Approximate values from a learned model for real and hypothetical materials (not first-principles results)

Calculations on Pnnm RuP2(001) on Fm-3m BaS(100) with ML-r²SCAN+rVV10 with HSE06 band edges yield a valence offset (film less substrate) of 1.59 eV. Calculations on monolayer PtTe2 on Pt(111) with ML-r²SCAN+rVV10 with HSE06 band edges (remark: this method failed a lab check) yield an electron barrier of 1.02 eV. With ML-r²SCAN+U and HSE06, we obtain for Ni2MnO4 in P1 an electronic permittivity of 6.02. Calculations on Pa$_2$Sn$_4$O$_9$ in I4/m, tetragonal with ML-r2SCAN meta-GGA (remark: without LO-TO splitting) yield a top optical phonon of 695 cm-1. Calculations on Sr16HfGe15O48 in Fm-3m with ML-r2SCAN meta-GGA yield an electronic permittivity of 4.24. Calculations on Ca2LaZn2Ag16 in C2/m with ML-PBEsol + SOC yield a phonon-limited resistivity at 300 K of 18.9 μΩ cm. Calculations on Si$_{0.625}$Ge$_{0.375}$/GaAs$_{0.75}$Sb$_{0.25}$ (substrate: AlP$_{0.8125}$Sb$_{0.1875}$(001)) with ML-HSE06 + SOC (remark: this method failed a lab check) yield an electron barrier from the first layer into the second of 0.32 eV. Calculations on the GeO$_2$ (100) surface in P4$_1$2$_1$2, tetragonal with ML-r2SCAN meta-GGA yield a surface energy of 1.25 J/m2. With ML-r²SCAN+rVV10, we obtain for a film of GaAs(100) [F$\bar{4}$3m] on BaSnO$_3$(110) [Pm$\bar{3}$m] (remark: this method failed a lab check) a work of separation of 1.29 J/m². With ML-r2SCAN meta-GGA, we obtain for a film of V$_3$Cu on amorphous ZrO$_2$, with 2 interfacial O atoms per nm² (remark: a learned potential made the glass) a unrelaxed work of separation of 3.44 J/m². Calculations on La$_2$Sr$_3$Pt$_4$ in P2$_1$/c, monoclinic with ML-r2SCAN meta-GGA yield a shear modulus of 21.6 GPa. Calculations on B on Al's site in Al2O3 in R-3c with ML-HSE06 hybrid DFT (remark: further charges may be stable) yield a transition level above valence band (+1/0) of 1.19 eV.